{"compound": "R-3m Bi2Te3(0001) on Pnma CaZrO3(100), fit 2", "method": "ML-r²SCAN+rVV10", "remark": "this method failed a lab check", "interfacial work of separation [J/m²]": 0.3}
{"compound": "crystalline ScSrC2/ZrO2, with 4.5 interfacial O atoms per nm²", "method": "ML-r2SCAN", "remark": "a learned potential made the glass; this method failed a lab check", "EWF [eV]": 3.5}
{"compound": "ScNb3O9", "space_group": "P2, no. 3", "method": "ML-HSE06", "estimated band-gap energy [eV]": 4.4}
{"compound": "Zn2AlSbS2", "space_group": "Imm2, no. 44", "method": "ML-HSE06", "estimated band-gap energy [eV]": 1.6}
{"compound": "DyNi2Cr", "space_group": "Fm-3m", "method": "ML-r2SCAN", "room-temperature resistivity [μΩ-cm]": 50}
{"compound": "SrCa8N6", "space_group": "C2/m", "system": "interstitial Li", "method": "ML-r²SCAN with HSE06 band edges", "remark": "further charges may be stable", "(0/+1) charge transition level above the VBM [eV]": 2.1}
{"compound": "Tb2PH3", "space_group": "P21212, no. 18", "method": "ML-r2SCAN", "bulk modulus K [GPa]": 88}
{"compound": "Ni3PdF8", "space_group": "Pmm2, no. 25", "method": "ML-r²SCAN+U", "bulk modulus K [GPa]": 95}
{"compound": "NaCl(100) covered by NiAl(110)", "method": "ML-r²SCAN+rVV10 with HSE06 band edges", "remark": "this method failed a lab check", "Schottky barrier to the conduction band [eV]": 3.3}
{"compound": "Li4Ge9O20", "space_group": "C2", "system": "Ce on Li's site", "method": "ML-DD-RSH-CAM", "remark": "further charges may be stable", "(0/+1) charge transition level above the VBM [eV]": 6.2}
{"compound": "C-ended WC(0001)–Al3Sc(111) interface", "method": "ML-r²SCAN+rVV10", "remark": "this method failed a lab check", "interfacial work of separation [J/m²]": 5.4}
{"compound": "ScTiSbO6", "space_group": "P-31c, no. 163", "system": "at 300 kelvin", "method": "ML-r2SCAN", "kL (no isotope scattering) [W/m·K]": 8}
{"compound": "double-layer Nb3Br8", "method": "ML-r²SCAN+rVV10", "remark": "this method failed a lab check", "work of adhesion [J/m²]": 0.24}
{"compound": "TaC(100) grown on TaBO4(100)", "method": "ML-r²SCAN+rVV10", "remark": "this method failed a lab check", "interfacial work of separation [J/m²]": 1.2}
{"compound": "GeSi2", "space_group": "Imma, no. 74", "system": "(1 1 2) surface", "method": "ML-r2SCAN", "IP [eV]": 5.0}
{"compound": "Ti3Ga on 4H-SiC(000-1)", "method": "ML-r²SCAN with HSE06 band edges", "remark": "this method failed a lab check", "Schottky barrier to the conduction band [eV]": 0.7}